Predictions of a model fitted to DFT

- primitive tetragonal Rh4DyB4: ML-DFT (r2SCAN) sunlight absorbed by an opaque piece 43.8 %
- Ba1 Bi1 Ga1 O4 (space group P2$_1$/m, no. 11): ML-r2SCAN+SOC valence spin splitting coefficient α 0.0000 eV Å
- Al2 Nb1 (space group Pnma, no. 62): ML-DFT (r2SCAN) elastic constant (C33) 261 GPa
- O3 Sn1 Ti1 (space group P4mm, no. 99): ML-DFT (r2SCAN) largest shear d 85 pC/N
- Hg4 La1 Pd4 S1 Tm1 (space group C2/m, no. 12): ML-DFT (r2SCAN) mean interband ε2 from 800 to 2500 nm 29.1
- Pd6 Sb1 Te2 (space group I4mm, no. 107): ML-DFT (r2SCAN) resistivity times mean free path along worst axis 55 ×10⁻¹⁶ Ω m²
- Br1 O1 Ti2 (space group P4/mmm, no. 123): ML-DFT (r2SCAN) Poisson ratio 0.244
- amorphous Ag40Ge16Te21Se23: ML-r2SCAN+rVV10 (remark: a learned potential made the glass) mean coordination 4.9
- Ga2HfF6 (space group P-3m1): ML-r2SCAN+rVV10 estimated band gap with spin-orbit coupling 1.57 eV
- S8 Si3 Zr1 (space group P2$_1$/c, no. 14): ML-r2SCAN+SOC conduction spin splitting 0.0 meV
- LaNi4Ga8 (space group I4/mmm): ML-DFT (r2SCAN) states at the Fermi level 0.358 per eV per atom
- amorphous SnO$_2$-ZrO$_2$-Ta$_2$O$_5$-ZnO (21.6 mol% ZrO$_2$, 11.9 mol% ZnO and 8.1 mol% Ta$_2$O$_5$, balance SnO$_2$): ML-r2SCAN with HSE06's shift (remark: a learned potential made the glass; this method failed a lab check) refractive index at 633 nm 2.079
- Br10 Cl1 K6 Na1 Os1 (space group P$\bar{3}$1c, no. 163): ML-r2SCAN+rVV10 estimated least direct gap 0.50 eV
- C$_4$H$_8$BNaO$_4$ (space group C2/c, no. 15): ML-r2SCAN+rVV10 shifted to the HSE06 gap Abbe number 66
- amorphous La$_2$O$_3$-P$_2$O$_5$ (42 mol% P$_2$O$_5$, balance La$_2$O$_3$): ML-r2SCAN+rVV10 (remark: a learned potential made the glass) mean coordination of the cations 5.99
- F5 Na1 Zr1 (space group Immm, no. 71): ML-DFT (r2SCAN) estimated gap slope with log volume -1.30 eV